triclinic PdZn7F24 (space group P-1)
functional: ML-r²SCAN0
estimated bandgap energy: 3.39 eV

ZnSe/InxAl1−xP (x = 0.375) heterostructure, coherently strained to (001)-oriented Cd0.375Mg0.625S
functional: ML-HSE06+SOC
remark: this method failed a lab check
CBO (second layer relative to the first layer): 0.03 eV

film of Ir(111) on Si-terminated La2SiO5(010) (X1 oxyorthosilicate structure)
functional: ML-r²SCAN+rVV10
remark: this method failed a lab check
interface separation energy: 1.05 J m⁻²

rhombohedral Ba2SrNd9Te12 (space group R-3m)
functional: ML-PBEsol
G-modulus: 25.2 GPa

tetragonal NiSiBO4 (space group I-4), migration of the nickel vacancy, ion charge: 2, path: the easiest
functional: ML-HSE06 on a learned potential's paths
E_mig: 1.33 eV

triclinic Na3CaB5O10 (space group P-1)
functional: ML-r2SCAN
bulk modulus B_0: 54 GPa

glassy GaTaOx (Ga:Ta = 90:10)
functional: ML-r2SCAN
remark: a learned potential made the glass
energy of formation: -2.34 eV atom⁻¹

rhombohedral Pb4PtIr3O14 (space group R-3m)
functional: ML-HSE06
estimated bandgap energy: 0.00 eV

cubic BaTe(100)/rhombohedral ZnSnF6(01-12) interface
functional: ML-r²SCAN+rVV10
remark: this method failed a lab check
work of separation per unit area: 0.54 J m⁻²

amorphous In23Te54Se23
functional: ML-r²SCAN+rVV10
remark: a learned potential made the glass
mass density ρ_m: 5.64 g cm⁻³

triclinic Se8O21 (space group P-1), (010) slab
functional: ML-r2SCAN
E_vac − E_VBM: 8.45 eV

monoclinic Cu2Mg7Hf9N18 (space group C2/m)
functional: ML-r2SCAN
formation energy: -1.45 eV atom⁻¹

Br2Co3(P2O7)2 (space group Pca21), (100) surface, from the bulk band edges
functional: ML-HSE06
E_vac − E_VBM: 8.27 eV

monoclinic ZnReSiO2N2 (space group Cm)
functional: ML-r2SCAN
estimated bandgap energy: 1.91 eV

orthorhombic Li2PdO2 (space group Immm), (011) slab, from the bulk band edges
functional: ML-HSE06
E_vac − E_VBM: 4.81 eV

hexagonal Mg2Ni3O8 (space group P6_3mc)
functional: ML-r²SCAN+U
m_h: 5.9 m_e

Nb2InPt6W3 (space group C2/c)
functional: ML-r2SCAN
bulk modulus B_0: 260 GPa

hexagonal Tc3MoC4 (space group P-6m2)
functional: ML-r2SCAN
G-modulus: 245 GPa

monoclinic Mg16Sn7TiO32 (space group C2/m)
functional: ML-r2SCAN
formation energy: -2.56 eV atom⁻¹

monoclinic ScMn7Fe5 (space group Cm), diffusion of interstitial iron, path: the easiest
functional: ML-r²SCAN on a learned potential's paths
E_mig: 0.68 eV

glassy Hf0.68Mg0.32Ox
functional: ML-r²SCAN+rVV10
remark: a learned potential made the glass
modulus of elasticity in tension: 145 GPa

Ir(111) on MgGa2O4(001) (spinel structure)
functional: ML-r²SCAN+rVV10 with HSE06 band edges
Schottky barrier to the conduction band: 2.08 eV

NdAlFeCoSb4 (space group P4/nmm)
functional: ML-r2SCAN
plasma frequency: 3.05 eV

glassy HfPOx (Hf:P = 94:6)
functional: ML-r²SCAN+rVV10
remark: a learned potential made the glass
formation energy E_f: -3.66 eV atom⁻¹

tetragonal AgGa3As2Se2 (space group P-4m2), nitrogen dopant on a selenium site
functional: ML-r²SCAN with HSE06 band edges
remark: further charges may be stable
(1-/0) defect level above the top of the valence band: 0.20 eV

orthorhombic Mg2ZnBi2 (space group Ibam)
functional: ML-r²SCAN+rVV10
estimated bandgap energy: 0.00 eV

monoclinic InGaTe3 (space group Cc), for T = 300 K
functional: ML-r2SCAN
lattice thermal conductivity without isotope scattering: 2.11 W m⁻¹ K⁻¹

monoclinic Ca2Nb2O7 (calcium pyroniobate) (space group C2/m), (110) slab
functional: ML-r2SCAN
E_vac − E_VBM: 6.97 eV

monoclinic Sr4Ni2Cu3 (space group C2/m)
functional: ML-r2SCAN
formation energy: -0.01 eV atom⁻¹

orthorhombic Fe2Pd6Ge (space group Pcc2)
functional: ML-r2SCAN
plasma frequency: 3.47 eV

PbSnO3/KTa0.5Nb0.5O3 on K0.5Ag0.5TaO3(001)
functional: an ML model of a dielectric-dependent hybrid+SOC
remark: this method failed a lab check
VBO (first layer relative to the second layer): 0.53 eV

Sc7Al14Ni3N8 (space group P31m)
functional: ML-r2SCAN
formation energy: -1.16 eV atom⁻¹